Compound, Space group, System, Theory, Result
CaSnTeO6, "P-31c, No. 163", -, ML-r²SCAN+rVV10, ΔH_f -2.0 eV/atom
NdHf3S6, "C2/m, No. 12", (001) face, ML-r2SCAN, surface energy γ 0.6 J/m²